Rough figures, taken from calculations and perturbed at random

ferroelectric orthorhombic HfO2, Ti_Hf substitution beside F on the O site
functional: approximate HSE06
+1/0 level relative to the VBM: 2.95 eV

alpha-quartz SiO2 (P3221), Mg_Si-S_O pair
functional: approximate HSE06
ε(+2/0) − E_V: 2.89 eV

corundum (Al2O3), hafnium substituting for aluminum next to zinc at an aluminum site
functional: approximate HSE06
remark: Hf_Al–Zn_Al(-2) is lower with its parts further apart
transition level above valence band (-1/-2): 7.54 eV

rock-salt MgO, single Ti atom replacing Mg with a single H interstitial as its nearest neighbour
functional: approximate HSE06
transition level for +3/+2 relative to the VBM: 2.41 eV